Surrogate-model predictions

formula, method, remark, work of separation [J/m²]
cubic LaZn(100) deposited on cubic BN(110), ML-estimated r²SCAN+rVV10, this method failed a lab check: work of separation, 1.76
cubic InSb(110) deposited on rhombohedral RbNdO2(10-14), ML-estimated r²SCAN+rVV10, -, 0.48